| Crystal | Space group | Case | Method | Remark | Result |
|---|---|---|---|---|---|
| MgV₃Pt₄(114) surface | I4/mmm, tetragonal | - | ML-DFT-r2SCAN | - | electron work function 4.58 eV |
| non-crystalline Zr₀.₆₉La₀.₃₁Ox | - | - | ML-r2SCAN+rVV10 | a learned potential made the glass | formation energy -3.72 eV/atom |
| CaPd5Si | P4/mmm | - | ML-DFT-r2SCAN | - | bulk modulus 133 GPa |
| Cs₂Mg₃ZnF₁₂ | R3̄m, rhombohedral | - | ML-DFT-HSE06 | - | estimated energy band gap 0.00 eV |
| Y4AlSbS9 | R3 | (01-12) surface, from the bulk band edges | ML-r2SCAN+rVV10 | - | ionization potential 5.41 eV |
| RbTlTe₂O₈ | C2/c, monoclinic | - | ML-DFT-r2SCAN | - | shear modulus 32.8 GPa |
| SrMg3Te4 | P3m1 | - | ML-r2SCAN+rVV10 | without LO-TO splitting | ω_max(Γ) 285 1/cm |
| Li₃Sn₂Sb₄ | P3̄m1, trigonal | - | ML-r2SCAN, quasi-harmonic to first order | - | mean linear thermal expansion coefficient at 300 K from r2SCAN 23.7 ×10⁻⁶ K⁻¹ |
| HfSn₂O₆ | P4₁, tetragonal | - | ML-DFT-r2SCAN | - | enthalpy of formation -2.47 eV/atom |
| Al₂SnO₅ | Cm, monoclinic | temperature: 300 | ML-DFT-r2SCAN | - | r2SCAN-BTE orientationally averaged lattice thermal conductivity at 300 K in the isotopically pure limit 12.7 W/m·K |
| amorphous Si45Ca29Mg26 oxynitride with 47% N | - | - | ML-r2SCAN with HSE06's shift | a learned potential made the glass; this method failed a lab check | estimated Tauc gap 4.51 eV |
| CsCoScS₃ | Cmcm, orthorhombic | - | ML-r2SCAN+rVV10 | without LO-TO splitting | ω_max(Γ) 356 1/cm |
| TbTe (100) [Fm3̄m] on top of Bi₂Te₂S (0001) [R3̄m] | - | - | ML-r2SCAN+rVV10 with HSE06 band edges | this method failed a lab check; 4f levels left out | Φ_Bn -0.96 eV |
| MnCoZn₄ | C2/m, monoclinic | neutral manganese monovacancy, at the Mn-rich extreme | ML-DFT-r2SCAN | - | energy of formation 0.68 eV |
| amorphous In67Ge18Si15 oxide | - | - | ML-r2SCAN+rVV10 | a learned potential made the glass | mass density (ρ) 5.79 g/cm³ |
| Gd₁₈CoPd | Pmmm, orthorhombic | - | ML-DFT-r2SCAN | - | Drude plasma energy ħΩ_p 1.65 eV |
| Mg6Al2GeSe5S5 | Pca21 | - | ML-DFT-r2SCAN | - | m_e* 0.73 mₑ |
| V₂Mn₂SiB₄(101) surface | Immm, orthorhombic | - | ML-DFT-r2SCAN | - | specific surface energy 2.52 J/m² |
| ZrSi on BAs(110) | - | - | ML-DFT-r2SCAN | - | interfacial energy per unit area (γ_int) 0.84 J/m² |
| Cu₃Au (111)/BaO-terminated BaSnO₃ (001) (cubic perovskite structure) | - | - | ML-r2SCAN+rVV10 | this method failed a lab check | separation work 0.73 J/m² |
| Ag₃PSe₄ | Pmn2₁, orthorhombic | interstitial lithium, under the most favorable growth conditions for the defect | ML-r2SCAN with HSE06 band edges | further charges may be stable | defect formation energy with E_F halfway between the VBM and CBM 0.71 eV |
| Sn₃FeTe₄(112̄0) surface | R3m, rhombohedral | - | ML-DFT-r2SCAN | - | r2SCAN E_ad(OH) -0.09 eV |
| CsMnF₄·H₂O(311̄) surface | C2/c, monoclinic | - | ML-r2SCAN+U | - | specific surface energy 0.20 J/m² |
| In6MoO12 | R-3 | Ni on In's site | an ML model of the study of a defect (r2SCAN, against HSE06's band edges) | further charges may be stable | defect formation enthalpy at mid-gap E_F under the growth conditions most favourable to the defect 1.05 eV |
| ZnNb6S8 | P-3 | - | ML-r2SCAN+rVV10 | - | estimated energy band gap 0.00 eV |
| a-Fe–Zr (91 at.% Fe and 9 at.% Zr) | - | - | ML-DFT-r2SCAN | a learned potential made the glass; the modulus is about 15% above a fully relaxed glass's | tensile modulus 136 GPa |
| Ir₄Re₂Zn | Fd3̄m, cubic | - | ML-r2SCAN, quasi-harmonic to first order | - | mean linear thermal expansion coefficient at 300 K from r2SCAN 7.0 ×10⁻⁶ K⁻¹ |
| Zn (101̄0)–GeSe monolayer interface | - | - | ML-r2SCAN+rVV10 with HSE06 band edges | this method failed a lab check | Φ_Bn 0.85 eV |
| Cd4TlSbAs4 | P2/m | - | ML-DFT-r2SCAN | - | shear modulus 22.1 GPa |
| Pt₃Sn (111)/CaO (110) (rock salt structure) | - | - | ML-r2SCAN+rVV10 | this method failed a lab check | separation work 1.78 J/m² |
| TaPd3Pt4 | I4/mmm | - | ML-DFT-r2SCAN | - | Drude plasma energy ħΩ_p 3.82 eV |
| CeCr₂Si₂C(001) surface | P4/mmm, tetragonal | - | ML-DFT-r2SCAN | - | r2SCAN-calculated hydrogen adsorption energy ΔE_H -0.49 eV |